Surrogate-model predictions for possibly hypothetical materials (not simulated directly):

ML-r²SCAN with HSE06 band edges predicts that the O(Ge) defect in Li₄Mg₃Cu₂Ge₃O₁₂ (P1, #1) (remark: further charges may be stable) has a (+1/0) defect level above the top of the valence band of 0.59 eV. ML-HSE06 gives the O(N) defect in Zn₂SnSiN₄ (Pmn2₁, #31) (remark: further charges may be stable) a (+1/0) defect level above the top of the valence band of 2.57 eV. ML-DD-RSH-CAM predicts that the Si(Ga) defect in HgGa₄As₄Se (R3m, #160) (remark: further charges may be stable) has a (+1/0) defect level above the top of the valence band of 1.14 eV. ML-r²SCAN+rVV10 with HSE06 band edges predicts that the V(Sn) defect in Ag₂CdSnOS₃ (Cm, #8) (remark: further charges may be stable) has a (+1/0) defect level above the top of the valence band of 0.83 eV.